Surrogate-model predictions

ZnF2 (110) (P42/mnm) with a PrMg (110) (Pm-3m) overlayer | ML-r2SCAN+rVV10 (remark: this method failed a lab check: work of separation) | work of separation: 2.6 J/m²
Cu2GeSe3 (010) (Cc) with a FeNi (100) (P4/mmm) overlayer | ML-r2SCAN+rVV10 (remark: this method failed a lab check: work of separation) | work of separation: 2.24 J/m²
Fm-3m VH2(110) on P63/mmc SrAgP(10-12) | ML-r2SCAN+rVV10 (remark: this method failed a lab check: work of separation) | work of separation: 1.61 J/m²
ScSe (100) (Fm-3m) with a Fe3O4 (100) (Fd-3m) overlayer | ML-r2SCAN+rVV10 | work of separation: 1.77 J/m²
V5Si3 (100) (I4/mcm) with a Co2MnGa (100) (Fm-3m) overlayer | ML-r2SCAN+rVV10 | work of separation: 4.93 J/m²
PtO2 (100) (Pnnm) with a Sn (101) (I41/amd) overlayer | ML-r2SCAN+rVV10 (remark: this method failed a lab check: work of separation) | work of separation: 2.85 J/m²
P63/mmc Tl(10-10) on C2/c Ta6S(001) | ML-r2SCAN+rVV10 | work of separation: 2.35 J/m²
I4/mcm Hf2Ge(112) on I4/mmm La2BiO2(103) | ML-r2SCAN+rVV10 | work of separation: 2.02 J/m²
MgSiAs2 (001) (I-42d) with a Te (10-10) (P3121) overlayer | ML-r2SCAN+rVV10 | work of separation: 0.93 J/m²
YNbO4 (010) (C2/c) with a Ti2AlC (0001) (P63/mmc) overlayer | ML-r2SCAN+rVV10 (remark: this method failed a lab check: work of separation) | work of separation: 2.46 J/m²
La2O2Se (0001) (P-3m1) with a CsO (011) (Immm) overlayer | ML-r2SCAN+rVV10 | work of separation: 0.2 J/m²
ZnCl2 (110) (Pna21) with a Ti3InN (111) (Pm-3m) overlayer | ML-r2SCAN+rVV10 (remark: this method failed a lab check: work of separation) | work of separation: 1.42 J/m²
Fm-3m K2SiF6(111) on Cmcm BaPdS2(110) | ML-r2SCAN+rVV10 | work of separation: 0.27 J/m²
I4/mmm Mn2Au(103) on Pnnm CaBr2(010) | ML-r2SCAN+rVV10 (remark: this method failed a lab check: work of separation) | work of separation: 0.49 J/m²
Ga (100) (Cmce) with a FeNi3 (111) (Pm-3m) overlayer | ML-r2SCAN+rVV10 | work of separation: 3.51 J/m²
Pnma IrGe(011) on R3m InSe(0001) | ML-r2SCAN+rVV10 (remark: this method failed a lab check: work of separation) | work of separation: 0.48 J/m²
P63/mmc Nb2GaC(0001) on I-42d ZnGeP2(100) | ML-r2SCAN+rVV10 (remark: this method failed a lab check: work of separation) | work of separation: 3.59 J/m²
GaAs (100) (F-43m) with a Tl (10-10) (P63/mmc) overlayer | ML-r2SCAN+rVV10 (remark: this method failed a lab check: work of separation) | work of separation: 0.81 J/m²
K (110)/TiSi2 (010) (C54 type) | ML-r2SCAN+rVV10 (remark: this method has passed no lab check, and failed one on pairs that react) | work of separation: 1.14 J/m²
Ca (111) (Fm-3m) with a TiSe (10-10) (P63/mmc) overlayer | ML-r2SCAN+rVV10 | work of separation: 1.37 J/m²
CaO2 (001) (I4/mmm) with a VB (010) (Cmcm) overlayer | ML-r2SCAN+rVV10 (remark: this method failed a lab check: work of separation) | work of separation: 6.62 J/m²
CuPd (110)/β-NaFeO2-structured LiGaO2 (010) | ML-r2SCAN+rVV10 (remark: this method failed a lab check: a work of adhesion's change between two substrates) | work of separation: 1.44 J/m²
Ni (110) (Fm-3m) with an Ir3Ge7 (110) (Im-3m) overlayer | ML-r2SCAN+rVV10 | work of separation: 3.59 J/m²
CuGaS2 (101) (I-42d) with a Pd4Se (100) (P-421c) overlayer | ML-r2SCAN+rVV10 (remark: this method failed a lab check: work of separation) | work of separation: 1.9 J/m²
HfMo2 (111) (Fd-3m) with a Mo (111) (Im-3m) overlayer | ML-r2SCAN+rVV10 | work of separation: 5.31 J/m²
ScSe (100) (Fm-3m) with an Ir2Si (100) (Pnma) overlayer | ML-r2SCAN+rVV10 | work of separation: 3.28 J/m²
ScB2 (0001) (P6/mmm) with a ZrB12 (100) (Fm-3m) overlayer | ML-r2SCAN+rVV10 | work of separation: 4.35 J/m²
CaNb2O4 (010) (Pbcm) with a Cu (111) (Fm-3m) overlayer | ML-r2SCAN+rVV10 (remark: this method failed a lab check: work of separation) | work of separation: 1.36 J/m²
R-3m LiPb(11-20) on Pm-3m VTc(110) | ML-r2SCAN+rVV10 | work of separation: 2.41 J/m²
P-3m1 Nd2O2Se(0001) on P-4m2 AlInP2(100) [zincblende (110)] | ML-r2SCAN+rVV10 | work of separation: 0.82 J/m²
Fm-3m Al(111) on Pnma LaInO3(110) | ML-r2SCAN+rVV10 (remark: this method failed a lab check: work of separation) | work of separation: 1.66 J/m²
CoSn (20-21) (P6/mmm) with a Cu (100) (Fm-3m) overlayer | ML-r2SCAN+rVV10 | work of separation: 2.77 J/m²